Machine-learning estimates, not calculations

Formula	Space group	System	Functional	Migration barrier [eV]
CdTe	F-43m	Se migration by the vacancy mechanism, zinc-blende, on Te's site, paired with a vacancy of Te, charge 0	ML-predicted HSE06	1.69
bixbyite indium oxide	-	migration of the Cr interstitial, charge state +1	estimated r²SCAN	0.79